Estimates, from a fitted model

TbBi₂ [Cmmm]: ML-estimated ΔH_f = -0.42 eV per atom
props['Zn₉Co₇Cl₂O₁₅']['ML-estimated band gap energy'] = '3.9 eV'
<!-- RbLiWO₄ ML-estimated highest phonon frequency: 1100 cm^-1 -->
AgLaH₂S₂O₉ / ML-estimated characteristic Debye temperature / 307 kelvins
Recall: the ML-estimated fundamental band gap of Er2HgTe4 is 0.93 eV.
PO₂ is characterized by a room-temperature ML-estimated C33 of 48.1 GPa.
Does anyone have the ML-estimated C_11 of AlVCu2 handy?
It's 122 GPa.
ML-estimated band gap (CaCr₀.₉₂W₀.₀₈O₄): 2.7 electron volts
Exercise 4. Use the fact that the ML-estimated thermal conductivity κ of MnPZn₃ is 2.67 W/m·K.
Likewise, P6₃/mmc BaSeAu possesses an ML-estimated in-plane lattice constant of 5.460 Å.
In contrast, Ce3Sn3As4 has an ML-estimated heat conductivity of 0.0422 W/(cm K).
The ML-estimated volume per atom of Ti₇H₉Cl₄Ba₂NO is on the order of 13.12 Å^3.